# Predictions of a model fitted to DFT for real and hypothetical materials

ML-r²SCAN with HSE06 band edges gives Mn on Sb's site in Ba2YSbO6 [P21/c] (remark: further charges may be stable) a transition level above valence band (0/-1) of 1.1 eV.